Crystal & Symmetry & Functional & ε″ (interband, 0.5 eV) \\
\hline
Ag₇Al₃ & C2/m & ML-r²SCAN & 61 \\
Sc₂RhPtIn₄ & Amm2 & ML-r²SCAN & 51 \\
CaPt3As & P4/nmm & ML-r²SCAN & 33 \\
WHf₃Zr₄N₈ & P3m1 & ML-r²SCAN & 90 \\
La₃Co₂Ge₂H₃O & Imm2 & ML-r²SCAN & 17 \\
Y₃Ti₃CoAg₂W & P2₁/c & ML-r²SCAN & 69 \\
Mn₂Ru₄AlSn & R3̄m & ML-r²SCAN & 45 \\
Mg₃NiAl₃Si₂ & P6̄2m & ML-r²SCAN & 12 \\
ZnCu7Sn4Te16 & I-4m2 & ML-r2SCAN+rVV10 & 26 \\
GdNi2B2N & I4/mmm & ML-r²SCAN & 31 \\
BiCuSn & P4/nmm & ML-r²SCAN & 98 \\
DyPd4As3 & P4/mmm & ML-r²SCAN & 50 \\
BaLi₂Ca₃As₂Pd₁₄ & P4/mmm & ML-r²SCAN & 49 \\
Ca₆Zn₅Ga & Cmmm & ML-r²SCAN & 74 \\
YMg₆MoPt₁₇ & Pma2 & ML-r²SCAN & 94 \\
Sr2Ni4AgBi3 & P-4m2 & ML-r²SCAN & 50 \\
Rh5B & Cm & ML-r²SCAN & 202 \\
CdAuN2 & R-3m & ML-r²SCAN & 8 \\
La₃HfSn₄Ir₃Rh & P6̄2m & ML-r²SCAN & 44 \\
TiTaPd & P4/nmm & ML-r²SCAN & 55 \\
TaPtAuTi5 & Imm2 & ML-r²SCAN & 66 \\
ZrTiV₅BiP₅ & I4̄m2 & ML-r²SCAN & 62 \\
Ca₄Ni & I4/mmm & ML-r²SCAN & 66 \\
Ba3Co2Al7 & R-3m & ML-r²SCAN & 51 \\